Estimated by a model fitted to DFT

Within estimated r²SCAN+rVV10, Pm-3m PrCd(111) on P6/mmm CoSn(20-21) is found to have a work of separation of 2.43 J/m². tetragonal GeO2 (101) on an orthorhombic GeS (100) substrate was studied in estimated r²SCAN+rVV10, where its work of separation equals 0.35 J/m². Within estimated r²SCAN+rVV10, the Ta-terminated tungsten carbide-type TaN (10−12)–TiAl (101) interface (remark: this method has passed no lab check, and failed one on pairs that react) is found to have a work of separation of 3.56 J/m². Within estimated r²SCAN+rVV10, rutile IrO2 (110) on an orthorhombic LiC (011) substrate (remark: this method failed a lab check: work of separation) is found to have a work of separation of 1.97 J/m². orthorhombic CrSBr (001) on an orthorhombic Ba2ZnSb2 (010) substrate was studied in estimated r²SCAN+rVV10, where its work of separation equals 0.41 J/m². Within estimated r²SCAN+rVV10, hexagonal MgB2 (10-10) on a rhombohedral RbSmO2 (0001) substrate (remark: this method failed a lab check: work of separation) is found to have a work of separation of 0.55 J/m². Within estimated r²SCAN+rVV10, fcc Pd (100) on a cubic NiAl (110) substrate is found to have a work of separation of 4.18 J/m². Within estimated r²SCAN+rVV10, B20 PdGa (100) on a cubic ZrN (100) substrate is found to have a work of separation of 1.97 J/m².